Estimates for ideal, clean interfaces

estimated r2SCAN+rVV10 gives I4/m Zr5Te4(110) deposited on I4/mmm Pt2Si(100) a work of separation of 1.63 J/m².

estimated r2SCAN+rVV10 gives P63/mmc Ti2AlN(0001) deposited on P63/mmc VP(10-10) a work of separation of 3.84 J/m².

estimated r2SCAN+rVV10 gives Cmc21 Bi2GeO5(100) deposited on F-43m ZnS(111)B a work of separation of 0.88 J/m².

estimated r2SCAN+rVV10 predicts that Fm-3m CdF2(110) deposited on R-3m Bi2Te2S(0001) has a work of separation of 0.37 J/m².

estimated r2SCAN+rVV10 gives P63/mcm Hf5Ge3(10-10) deposited on Cmcm BaPd(010) a work of separation of 1.87 J/m².

estimated r2SCAN+rVV10 predicts that Pm-3m TmMg(100) deposited on Cmcm HfSi2(010) has a work of separation of 4.04 J/m².

estimated r2SCAN+rVV10 gives I4/mcm Ta2B(001) deposited on P4/nmm LaSF(101) (remark: this method failed a lab check: work of separation) a work of separation of 1.96 J/m².

estimated r2SCAN+rVV10 gives Fm-3m ThP(100) deposited on Pm-3m TaIr3(100) a work of separation of 3.7 J/m².

estimated r2SCAN+rVV10 predicts that P63/mmc Ru(10-11) deposited on C2/m As2Te3(100) (remark: this method failed a lab check: work of separation) has a work of separation of 2.97 J/m².

estimated r2SCAN+rVV10 predicts that P63/mmc Ru(0001) on R-3m HgIn(10-14) has a work of separation of 2.61 J/m².

estimated r2SCAN+rVV10 gives R-3m Ba3V2O8(0001) deposited on R-3m B6P(0001) a work of separation of 0.34 J/m².

estimated r2SCAN+rVV10 gives P63/mmc Ti(10-11) deposited on P-6m2 MoP(10-11) a work of separation of 4.64 J/m².

estimated r2SCAN+rVV10 predicts that I4/mcm Zr2Si(211) deposited on Fm-3m KI(110) (remark: this method failed a lab check: work of separation) has a work of separation of 0.57 J/m².

estimated r2SCAN+rVV10 predicts that P63/mmc Hf3Al3C5(0001) deposited on Pm-3m TiTc(111) has a work of separation of 3.66 J/m².

estimated r2SCAN+rVV10 predicts that Tl(0001) deposited on N-terminated Ti3AlN(001) (remark: this method has passed no lab check, and failed one on pairs that react) has a work of separation of 1.23 J/m².

estimated r2SCAN+rVV10 predicts that Rh(001) deposited on Sr-terminated SrMoO3(001) (remark: this method has passed no lab check, and failed one on pairs that react) has a work of separation of 1.66 J/m².

estimated r2SCAN+rVV10 predicts that P-6m2 MoC(11-20) deposited on R-3m B13C2(01-12) has a work of separation of 5.03 J/m².

estimated r2SCAN+rVV10 gives Fm-3m PrH2(110) on P4/mbm Nb3B2(110) a work of separation of 2.45 J/m².

estimated r2SCAN+rVV10 gives P4/mmm NbRu(101) deposited on Pnma NiSi(001) a work of separation of 4.12 J/m².

estimated r2SCAN+rVV10 predicts that P213 OsSi(110) deposited on Pn-3m SiC2N4(110) has a work of separation of 0.95 J/m².

estimated r2SCAN+rVV10 gives Pnma Cr3C(011) deposited on Pnma Ru2Si(001) a work of separation of 5.16 J/m².

estimated r2SCAN+rVV10 predicts that Fm-3m NbN(100) deposited on P41212 SiO2(001) (remark: this method failed a lab check: work of separation) has a work of separation of 1.83 J/m².

estimated r2SCAN+rVV10 gives Fm-3m Pt(110) deposited on P63/mmc Ti2GaN(0001) a work of separation of 6.2 J/m².

estimated r2SCAN+rVV10 gives P63/mmc Hf(10-11) deposited on I4/mmm Ba3In2O6(001) (remark: this method failed a lab check: work of separation) a work of separation of 2.34 J/m².